Estimates, from a fitted model

Columns: ML-estimated phononic thermal conductivity [W/(m K)]; ML-estimated shear modulus μ [GPa]
SrCd5Sb4 | 0.71 15.4
Fe0.62Cr0.38Sb2 | 2.3 51
P$\bar{3}$m1 MgZn$_{2}$Sb$_{2}$ | 1.5 19.2